Neural-network predictions for real and hypothetical materials (not calculations)

ML-r2SCAN meta-GGA predicts that orthorhombic Al2Sc3Rh (space group No. 25) has a reflectivity for light of wavelength 633 nm of 56.0 %.
ML-r2SCAN meta-GGA predicts that hexagonal SrPd4Sb6 (space group No. 187) has a reflectivity for light of wavelength 633 nm of 62.2 %.
ML-r2SCAN meta-GGA gives Ba3Zn2Sc9 (space group R-3) a reflectivity for light of wavelength 633 nm of 54.4 %.
ML-r2SCAN meta-GGA gives tetragonal NaV2Bi (space group No. 131) a reflectivity for light of wavelength 633 nm of 45.5 %.
ML-r2SCAN meta-GGA gives Ca2ScPd4Se3 (space group P-4m2) a reflectivity for light of wavelength 633 nm of 38.6 %.
ML-r²SCAN+rVV10 predicts that SnSrSb2 (space group R-3m) has a reflectivity for light of wavelength 633 nm of 54.1 %.
ML-r2SCAN meta-GGA gives orthorhombic HoIr (space group No. 62) a reflectivity for light of wavelength 633 nm of 58.8 %.
ML-r2SCAN meta-GGA gives orthorhombic Sr2HfMg22TiZn6 (space group No. 58) a reflectivity for light of wavelength 633 nm of 73.0 %.
ML-r2SCAN meta-GGA predicts that CoZrGa2 (space group Fm-3m) has a reflectivity for light of wavelength 633 nm of 50.0 %.
ML-r2SCAN meta-GGA gives orthorhombic YScAl2 (space group No. 38) a reflectivity for light of wavelength 633 nm of 52.1 %.
ML-r2SCAN meta-GGA predicts that MoNi14Ga (space group P4/mmm) has a reflectivity for light of wavelength 633 nm of 69.1 %.
ML-r2SCAN meta-GGA gives tetragonal LaHf4Pd5 (space group No. 123) a reflectivity for light of wavelength 633 nm of 56.7 %.